orthorhombic Rb2SiSeS2 (Cmc21, no. 36); ML-r2SCAN shifted to the HSE06 gap; photovoltaic efficiency limit of a 0.5 μm film from direct optical transitions: 0.2 %
triclinic C8H6GaCl2O (P-1, no. 2); ML-r2SCAN+rVV10 shifted to the HSE06 gap; photovoltaic efficiency limit of a 0.5 μm film from direct optical transitions: 0.4 %
Tl2CuP2O7 (C2/c); ML-r2SCAN shifted to the HSE06 gap; photovoltaic efficiency limit of a 0.5 μm film from direct optical transitions: 0.3 %
orthorhombic Zn2S3 (Pna21, no. 33); ML-r2SCAN+rVV10 shifted to the HSE06 gap; photovoltaic efficiency limit of a 0.5 μm film from direct optical transitions: 1.8 %
tetragonal Pt3NiS4 (P42/m, no. 84); ML-r2SCAN shifted to the HSE06 gap; photovoltaic efficiency limit of a 0.5 μm film from direct optical transitions: 24.9 %
trigonal BiKRbCs (P-3m1, no. 164); ML-r2SCAN+rVV10 shifted to the HSE06 gap; photovoltaic efficiency limit of a 0.5 μm film from direct optical transitions: 10.6 %
orthorhombic TiBeGeO5 (Pnma, no. 62); ML-r2SCAN shifted to the HSE06 gap; photovoltaic efficiency limit of a 0.5 μm film from direct optical transitions: 0.0 %
monoclinic YDy3Gd4Te9S3 (P21/c, no. 14); ML-r2SCAN+rVV10 shifted to the HSE06 gap; photovoltaic efficiency limit of a 0.5 μm film from direct optical transitions: 19.4 %
monoclinic Si11H15ClN4 (P21, no. 4); ML-r2SCAN+rVV10 shifted to the HSE06 gap; photovoltaic efficiency limit of a 0.5 μm film from direct optical transitions: 0.5 %
MgMnScO4 (Imma); ML-r2SCAN+U shifted to the HSE06 gap; photovoltaic efficiency limit of a 0.5 μm film from direct optical transitions: 3.2 %
triclinic C14H14CdCl2N2S4 (P-1, no. 2); ML-r2SCAN+rVV10 shifted to the HSE06 gap; photovoltaic efficiency limit of a 0.5 μm film from direct optical transitions: 0.4 %
trigonal GaInRbCl7 (P3m1, no. 156); ML-r2SCAN shifted to the HSE06 gap+SOC; photovoltaic efficiency limit of a 0.5 μm film from direct optical transitions: 0.0 %